the MgHf(210) surface in P4₂/mmc was studied in ML-r²SCAN, where its surface formation energy equals 1.44 J/m2.
Within ML-r²SCAN, Ho₂In₄Si₃Se₃O₁₂ in Pbcm is found to have an optical dielectric constant of 4.63.
PtTe/1L-GeSe was studied in ML-r2SCAN+rVV10, where its unrelaxed W_sep equals 0.39 J/m2.
the scheelite-structured SrMoO₄ (112)–Ni (001) interface was studied in ML-r2SCAN+rVV10 with HSE06 band edges, where its ΦBn equals 0.99 eV.
SrYRbS₃ in P2₁/m was studied in ML-r2SCAN and r2SCAN+rVV10, where its static dielectric constant equals 10.7.
Within ML-r2SCAN with HSE06 band edges, AlGaN₂ (0001) with a EuSi₂ overlayer (remark: this method failed a lab check) is found to have a ΦBn of 0.89 eV.
Within ML-r²SCAN, GdNbRu₂ in P4/mmm is found to have a bulk modulus B0 of 164 GPa.
Within ML-HSE06, the point defect Si_Sb in Mg₃ZnGeSb₂As₂ in P1̄ (remark: further charges may be stable) is found to have an E(0/-1) - E_VBM of 0.00 eV.
PbTiTeO₆ in P312 was studied in ML-r2SCAN, quasi-harmonic to first order, where its r2SCAN-calculated average linear thermal expansivity at T = 300 K equals 7.8 ppm/K.
Within ML-r2SCAN+rVV10, the Ba₄As₂IBr(111̄) surface in P2/m is found to have a surface formation energy of 0.43 J/m2.
Within ML-r²SCAN, SrLu₂Ta₂S₉ in Cmc2₁ is found to have a static dielectric constant of 23.0.
Within ML-r²SCAN, Ni₈Zn₂In in C2/m is found to have an estimated band gap of 0.00 eV.